{"formula": "MgP2", "sg": "P4_32_12, no. 96", "case": "C atom occupying a P lattice site (C(P))", "xc": "ML-HSE06", "remark": "further charges may be stable", "transition level above valence band (0/-1) [eV]": 0.97}
{"formula": "palladium(II) selenite", "sg": "P2_1/m, no. 11", "case": "interstitial H atom (H(i))", "xc": "ML-r2SCAN+rVV10 with HSE06 band edges", "remark": "further charges may be stable", "transition level above valence band (0/-1) [eV]": 1.86}
{"formula": "K2LiInAs2", "sg": "Cmce, no. 64", "case": "missing As atom (v(As))", "xc": "ML-r2SCAN+rVV10 with HSE06 band edges", "remark": "further charges may be stable", "transition level above valence band (0/-1) [eV]": 1.28}
{"formula": "platinum dinitrate", "sg": "P2_1/c, no. 14", "case": "missing O atom (v(O))", "xc": "ML-HSE06", "remark": "further charges may be stable", "transition level above valence band (0/-1) [eV]": 2.77}
{"formula": "ordered Zr0.25Hf0.75O2", "sg": "P-1, no. 2", "case": "missing Hf atom (v(Hf))", "xc": "ML-r2SCAN with HSE06 band edges", "remark": "further charges may be stable", "transition level above valence band (0/-1) [eV]": 1.43}
{"formula": "Sr2Zn(BO3)2", "sg": "C2/m, no. 12", "case": "Sr on the Zn site (Sr(Zn))", "xc": "ML-DD-RSH-CAM", "remark": "further charges may be stable", "transition level above valence band (0/-1) [eV]": 6.87}
{"formula": "Ge3N4", "sg": "P31c", "case": "Ag on Ge's site", "xc": "ML-r2SCAN with HSE06 band edges", "remark": "further charges may be stable", "transition level above valence band (0/-1) [eV]": 1.66}
{"formula": "Ba6BeNb3Tl3O19", "sg": "P3m1", "case": "K on Ba's site", "xc": "ML-DD-RSH-CAM", "remark": "further charges may be stable", "transition level above valence band (0/-1) [eV]": 1.11}